Estimated by a model fitted to DFT

When the Mg_Ga-As_Ga associate in β-gallium(III) oxide is calculated with estimated DFT-HSE06 (remark: shallow levels aren't counted), the transition level above valence band (+1/-1) is 3.33 eV.
We ran estimated DFT-HSE06 on the Sc_Hf-B_Hf associate in monoclinic hafnia (remark: shallow levels aren't counted) and found that its transition level above valence band (+1/0) is 0.67 eV.
When Be on Al's site next to Ge on Al's site in α-Al2O3 in R-3c is calculated with ML-predicted DFT-HSE06 (remark: shallow levels aren't counted), the transition level above valence band (+2/+1) is 0.46 eV.
When the Hᵢ-P_Si associate in α-quartz silicon dioxide is calculated with surrogate DFT-HSE06 (remark: shallow levels aren't counted), the transition level above valence band (0/-2) is 7.21 eV.
We ran ML-DFT-HSE06 on the Clᵢ-O_N associate in Si₂N₂O (disilicon dinitride oxide) in #36 (remark: shallow levels aren't counted) and found that its transition level above valence band (+1/0) is 1.12 eV.
We ran ML-predicted DFT-HSE06 on the P_Zr-F_O associate in ordered Hf₀.₅Zr₀.₅O₂ in #7 (ordered alloy) (remark: shallow levels aren't counted) and found that its transition level above valence band (+2/0) is 4.19 eV.
We ran ML-DFT-HSE06 on the Beᵢ-Ti_Si associate in beta-silicon nitride in #176 (remark: shallow levels aren't counted) and found that its transition level above valence band (+2/+1) is 1.93 eV.
We ran ML-estimated DFT-HSE06 on the Sc_Zr-In_Zr associate in monoclinic zirconium dioxide (remark: shallow levels aren't counted) and found that its transition level above valence band (0/-2) is 1.17 eV.
When a complex of vanadium at the Si position and Ti at the C position in 4H-silicon carbide is calculated with ML-estimated DFT-HSE06 (remark: shallow levels aren't counted), the transition level above valence band (+2/+1) is 0.47 eV.
When K on Ga's site next to Sn on Ga's site in wurtzite GaN in P63mc is calculated with ML-predicted DFT-HSE06 (remark: shallow levels aren't counted), the transition level above valence band (0/-1) is 1.02 eV.
We ran estimated DFT-HSE06 on the W_In-Hf_In associate in bixbyite indium(III) oxide in #206 (remark: shallow levels aren't counted) and found that its transition level above valence band (+4/+3) is 2.22 eV.
We ran ML-DFT-HSE06 on Al on Si's site next to Pd on Si's site in diamond cubic Si in Fd-3m (remark: shallow levels aren't counted) and found that its transition level above valence band (0/-1) is 0.69 eV.
We ran surrogate DFT-HSE06 on C on Be's site next to Ga on Be's site in wurtzite BeO in P63mc (remark: shallow levels aren't counted) and found that its transition level above valence band (-3/-5) is 9.11 eV.
We ran ML-estimated DFT-HSE06 on a complex of a vanadium interstitial defect and Re at the La position in A-type lanthana (remark: shallow levels aren't counted) and found that its transition level above valence band (-1/-2) is 4.66 eV.
When the Liᵢ-Inᵢ associate in zinc-blende indium(III) phosphide is calculated with estimated DFT-HSE06 (remark: shallow levels aren't counted), the transition level above valence band (+4/+2) is 0.25 eV.
We ran estimated DFT-HSE06 on the Feᵢ-Hf_Al associate in wurtzite aluminum nitride (remark: shallow levels aren't counted) and found that its transition level above valence band (+3/+2) is 0.51 eV.
When the W_Hf-Ag_Si associate in HfSiO₄ (hafnium orthosilicate) in #141 is calculated with surrogate DFT-HSE06 (remark: shallow levels aren't counted), the transition level above valence band (-2/-3) is 4.8 eV.